Values estimated by a neural network for materials that may not exist (not calculations).

We ran ML-r2SCAN on BaCo2AlSn (P3m1) and found that its interband part of Im ε(ω) at a photon energy of 5 eV is 6.16.